ML estimates for known or invented materials (not first-principles results).

ML-r2SCAN meta-GGA run on ZrFeSi (No. 194) finished: intrinsic resistivity at 300 K = 49 micro-ohm cm
ML-r2SCAN meta-GGA run on AgSe2 (No. 164) finished: intrinsic resistivity at 300 K = 38.5 micro-ohm cm
ML-r2SCAN meta-GGA run on IrZn2Sb (Cm) finished: intrinsic resistivity at 300 K = 43.9 micro-ohm cm
ML-r2SCAN meta-GGA run on YSn (Cmcm) finished: intrinsic resistivity at 300 K = 29.8 micro-ohm cm
ML-r2SCAN meta-GGA run on LaPd2In (No. 194) finished: intrinsic resistivity at 300 K = 22.1 micro-ohm cm
ML-r2SCAN meta-GGA run on Sc3OsCu2 (No. 164) finished: intrinsic resistivity at 300 K = 22.5 micro-ohm cm
ML-r2SCAN meta-GGA run on Ca6La3Sb2S10 (Fm-3m) finished: intrinsic resistivity at 300 K = 73 micro-ohm cm
ML-r2SCAN meta-GGA run on Y15Te2S4 (P-3m1) finished: intrinsic resistivity at 300 K = 141 micro-ohm cm
ML-r2SCAN meta-GGA run on BaPu3Al10P (No. 69) finished: intrinsic resistivity at 300 K = 90 micro-ohm cm
ML-DFT (PBEsol) run on Mn3InN (No. 221) finished: intrinsic resistivity at 300 K = 54 micro-ohm cm
ML-r2SCAN meta-GGA run on Mn3Si (No. 86) finished: intrinsic resistivity at 300 K = 156 micro-ohm cm
ML-r2SCAN meta-GGA run on Ga10Ag26SbPb (Cmcm) finished: intrinsic resistivity at 300 K = 20.9 micro-ohm cm
ML-r2SCAN meta-GGA run on V4AsSe3 (P42/mcm) finished: intrinsic resistivity at 300 K = 99 micro-ohm cm
ML-DFT (PBEsol) run on KPt3Au2 (No. 63) finished: intrinsic resistivity at 300 K = 23.4 micro-ohm cm
ML-r2SCAN meta-GGA run on BaAuGa (No. 186) finished: intrinsic resistivity at 300 K = 66 micro-ohm cm
ML-r2SCAN meta-GGA run on MgMnRh2C (No. 123) finished: intrinsic resistivity at 300 K = 26.5 micro-ohm cm
ML-r2SCAN meta-GGA run on MnCr2N3 (No. 12) finished: intrinsic resistivity at 300 K = 69 micro-ohm cm
ML-r2SCAN meta-GGA run on LaSc5 (No. 155) finished: intrinsic resistivity at 300 K = 107 micro-ohm cm
ML-r2SCAN meta-GGA run on Al7CoPdRu7 (No. 62) finished: intrinsic resistivity at 300 K = 13.9 micro-ohm cm
ML-r2SCAN meta-GGA run on YCuSiPIr4 (No. 123) finished: intrinsic resistivity at 300 K = 21.1 micro-ohm cm
ML-r2SCAN meta-GGA run on Na2Mg3Pb2 (No. 51) finished: intrinsic resistivity at 300 K = 54 micro-ohm cm
ML-PBEsol+SOC run on PtIn3 (No. 221) finished: intrinsic resistivity at 300 K = 13.8 micro-ohm cm
ML-r2SCAN meta-GGA run on Au2CrIn (No. 225) finished: intrinsic resistivity at 300 K = 19.4 micro-ohm cm
ML-r2SCAN meta-GGA run on NiCu5Zn3 (No. 44) finished: intrinsic resistivity at 300 K = 5.4 micro-ohm cm